crystal & symmetry & theory & effective mass of electrons [m_e] \\
\hline
Eu$_{3}$O$_{8}$V & Cmc2$_{1}$ & ML-r2SCAN+U & 28 \\
AgNaO$_{5}$SmTa & P4/nmm & ML-DFT (r2SCAN) & 0.60 \\
Cu$_{2}$F$_{18}$La$_{2}$RuYb & P-1 & ML-DFT (r2SCAN) & 34 \\
Sc4Al2O9 & P21/c & ML-DFT (r2SCAN) & 3.9 \\
SrPb3Sn2Se6 & C2/m & ML-DFT (r2SCAN) & 0.179 \\
Na$_{2}$O$_{4}$PbZn & P2/m & ML-DFT (r2SCAN) & 0.32 \\
CuMgAlTe3 & P222 & ML-r2SCAN+rVV10 & 0.32 \\
Tl(IO3)(SeO4) & P1 & ML-r2SCAN+rVV10 & 1.01 \\
Nb$_{6}$O$_{11}$V$_{3}$ & C2 & ML-r2SCAN+U & 4.5 \\
InSbSe$_{3}$ & Cmc2$_{1}$ & ML-DFT (r2SCAN) & 0.34 \\
Ce$_{2}$LaNa$_{3}$Se$_{6}$ & C2/m & ML-r2SCAN+rVV10 & 10.7 \\
BrHSeTl$_{2}$ & Pmmm & ML-r2SCAN+rVV10 & 0.30 \\
HLiO$_{5}$PSn & P-1 & ML-DFT (r2SCAN) & 1.22 \\
Ba$_{3}$CaO$_{12}$Pt$_{2}$Sb$_{2}$ & I-4 & ML-DFT (r2SCAN) & 1.95 \\
Te$_{3}$TiZn & Cc & ML-r2SCAN+U & 1.19 \\
Ag$_{2}$BaS$_{3}$SeSn & C222$_{1}$ & ML-r2SCAN+rVV10 & 0.269 \\
C$_{7}$H$_{6}$FNO$_{5}$ & P-1 & ML-r2SCAN+rVV10 & 6.4 \\
Cs2SnTe3 & C2/m & ML-r2SCAN+rVV10 & 0.90 \\
F$_{8}$LiSrW & I-4 & ML-r2SCAN+U & 11.4 \\
BeCl$_{5}$K$_{2}$Li & Cmc2$_{1}$ & ML-r2SCAN+rVV10 & 0.50 \\
AgF$_{3}$Hg & R3c & ML-DFT (r2SCAN) & 0.39 \\
Ba$_{2}$Ge$_{5}$KSb$_{3}$Se$_{8}$ & Pmn2$_{1}$ & ML-r2SCAN+rVV10 & 0.33 \\
Ge$_{6}$Na$_{3}$S$_{20}$Sb$_{2}$Sc$_{3}$ & P-1 & ML-r2SCAN+rVV10 & 1.50 \\
C7H9AuN4S2 & P-1 & ML-r2SCAN+rVV10 & 2.57 \\